Rough figures, taken from calculations and perturbed at random

Task: estimate the approximate HSE06 hybrid DFT result for the As-vacancy pair (AsGe–VGe) in rutile GeO2 (remark: As_Ge–v_Ge(+1) can rearrange into a lower defect; the host may rearrange around As_Ge–v_Ge(+1); As_Ge–v_Ge can rearrange into a lower defect; v_Ge(0) can rearrange into a lower defect; the host may rearrange around v_Ge(0); v_Ge can rearrange into a lower defect).
Answer: pairing energy for As_Ge^{•} + v_Ge^{×} -> (As_Ge-v_Ge)^{•} (positive means attraction) 0.51 eV

Task: estimate the approximate HSE06 hybrid DFT result for the S-Zn pair (SO–ZnGa) in β-Ga2O3 (remark: S_O–Zn_Ga(+5) can rearrange into a lower defect; S_O–Zn_Ga(+5) has rearranged away from the named sites; S_O–Zn_Ga(+5) may not be converged; the host may rearrange around S_O–Zn_Ga(+5); S_O(+4) may not be converged; the host may rearrange around S_O(+4)).
Answer: pairing energy for Fermi level at the host's own trapped hole's level (positive means attraction) 3.56 eV

Q: What does approximate HSE06 hybrid DFT give for Cl on C's site next to Ti on Si's site in 4H-SiC [P63mc]?
A: The pairing energy for Cl_C^{•••} + Ti_Si^{×} -> (Cl_C-Ti_Si)^{•••} (positive means attraction) is 0.98 eV.

Q: What does approximate HSE06 hybrid DFT give for Al on Mg's site next to a vacancy of Mg in MgO [Fm-3m]?
A: The pairing energy for neutral pair from neutral constituents (positive means attraction) is 6.63 eV.